ML-PBEsol predicts that Zr₂CO in Cm, No. 8 has a density of states at the Fermi level of 0.219 per eV per atom.

ML-r2SCAN predicts that IrPdCuGe in F4̄3m, No. 216 has a density of states at the Fermi level of 0.460 per eV per atom.